Values estimated by a neural network for possibly hypothetical materials (not simulated directly)

I<sub>2</sub>O<sub>9</sub>P<sub>2</sub>Sr (P-1, No. 2), neutral O vacancy defect, O-rich
functional: ML-DFT (PBEsol)
defect formation energy: 1.96 eV

interface between MnSi and O-terminated diamond(111)
functional: ML-r2SCAN with HSE06 band edges
remark: this method failed a lab check
electron barrier: 2.86 eV

P-3m1 HfS2(0001) on F-43m GaAs(100)
functional: ML-r2SCAN+rVV10
remark: this method failed a lab check
work of separation: 0.35 J/m²

Mg<sub>2</sub>O<sub>8</sub>Pt<sub>3</sub> (R-3m, No. 166), native Mg interstitial
functional: ML-HSE06 hybrid DFT
remark: further charges may be stable
transition level above valence band (+1/0): 1.97 eV

GeS<sub>5</sub>Sc<sub>2</sub> (Cmmm, No. 65)
functional: ML-r2SCAN+rVV10
estimated band gap: 1.02 eV

Ca<sub>3</sub>In<sub>2</sub>Mo<sub>3</sub>O<sub>12</sub> (Pmm2, No. 25)
functional: ML-r2SCAN meta-GGA
shear modulus: 76 GPa

MgS<sub>4</sub>Sc<sub>8</sub>(10-10) slab (P31m, No. 157)
functional: ML-r2SCAN meta-GGA
surface energy: 1.00 J/m2

P6<sub>3</sub>mc CdS(11-20) deposited on F-43m SiGe(110)
functional: ML-r2SCAN+rVV10 with HSE06 band edges
valence offset (film less substrate): -1.82 eV

omega-Ti, isolated Mo impurity
functional: ML-r2SCAN meta-GGA
heat of solution from its element: 0.53 eV

interface between V<sub>2</sub>C and InGaAs<sub>2</sub>(001)
functional: ML-r2SCAN meta-GGA
interface energy: 1.29 J/m²

O<sub>5</sub>Sn<sub>3</sub>V (C2/m, No. 12)
functional: ML-r2SCAN+U
energy of formation: -1.73 eV/atom

OP<sub>2</sub>Sr<sub>4</sub> (I4/mmm, No. 139)
functional: ML-r2SCAN meta-GGA
mean linear thermal expansion at 300 K: 15.6 ppm/K

Ti2AlBS6Cl2 (R3m)
functional: ML-r2SCAN+D4
estimated band gap: 0.79 eV

Ag3NiF7 (C2/m)
functional: ML-HSE06 hybrid DFT
estimated band gap: 0.45 eV

Hf6Ta3Pt9Rh2Au4 (P-4m2)
functional: ML-r2SCAN meta-GGA
estimated band gap: 0.00 eV

Ta8Al3Ni9Au2 (Cmme)
functional: ML-r2SCAN meta-GGA
mean linear thermal expansion at 300 K: 8.5 ppm/K

K<sub>8</sub>PdTe<sub>5</sub> (I-4, No. 82)
functional: ML-r2SCAN+rVV10
hole mass: 4.0 m_e

amorphous Sn81Zn13Ga6 oxide
functional: ML-r2SCAN+rVV10
remark: a learned potential made the glass
Young's modulus: 126 GPa

BaGa<sub>4</sub>Se<sub>7</sub> (Pmn2<sub>1</sub>, No. 31)
functional: ML-r2SCAN+rVV10
remark: without LO-TO splitting
top optical phonon: 301 cm-1

bilayer TaS<sub>3</sub>
functional: ML-r2SCAN+rVV10
remark: this method failed a lab check
work of separation: 0.345 J/m²

amorphous 32.4In<sub>2</sub>O<sub>3</sub>·33.8SnO<sub>2</sub>·25.4MgO·8.5Al<sub>2</sub>O<sub>3</sub>
functional: ML-r2SCAN+rVV10
remark: a learned potential made the glass
formation energy: -2.11 eV/atom

CdNa<sub>2</sub>O<sub>4</sub>Si(010) slab (Pc, No. 7)
functional: ML-r2SCAN+rVV10
surface energy: 0.80 J/m2

FGe<sub>2</sub>Se<sub>4</sub> (C2/c, No. 15)
functional: ML-r2SCAN+rVV10
energy of formation: -0.62 eV/atom

Cl<sub>5</sub>Cs<sub>4</sub>K (Immm, No. 71)
functional: ML-r2SCAN+rVV10
hole mass: 3.5 m_e

a-Si<sub>0.6</sub>Al<sub>0.35</sub>Y<sub>0.05</sub>O<sub>1.332</sub>N<sub>0.312</sub>
functional: ML-r2SCAN meta-GGA
remark: a learned potential made the glass
estimated gap with tail states: 3.76 eV

O<sub>9</sub>Rb<sub>4</sub>Re<sub>2</sub> (P4/n, No. 85)
functional: ML-r2SCAN0
estimated band gap: 5.51 eV

Cd<sub>2</sub>Mg<sub>9</sub>S<sub>12</sub>Zn (I-42m, No. 121)
functional: ML-r2SCAN, without spin-orbit coupling, over all directions
mean electron mass: 0.28 m_e

B<sub>9</sub>Hf<sub>2</sub>Mg<sub>2</sub>Ni<sub>8</sub>(11-23) slab (P-6m2, No. 187)
functional: ML-r2SCAN meta-GGA
surface energy: 2.20 J/m2

Cu2MgSiTe3S (Cm), Tl on Mg's site
functional: ML-HSE06 hybrid DFT
remark: further charges may be stable
transition level above valence band (+1/0): 0.56 eV

Cu<sub>6</sub>Se<sub>8</sub>SiW (F-43m, No. 216)
functional: ML-r2SCAN+rVV10
mean electron mass: 0.66 m_e

monolayer WSe<sub>2</sub> in contact with MoSi<sub>2</sub>(110)
functional: ML-r2SCAN+rVV10 with HSE06 band edges
remark: this method failed a lab check
electron barrier: 0.58 eV

TbNi6Ge4 (R-3m)
functional: ML-r2SCAN, quasi-harmonic to first order
mean linear thermal expansion at 300 K by r2SCAN: 16.5 10⁻⁶/K